Properties predicted by machine learning for real and hypothetical materials:

Formula  Space group  Functional  Electronic permittivity by r2SCAN
tetragonal Zr₃Ni₄Bi₄  I-42m, No. 121  ML-r2SCAN  21.1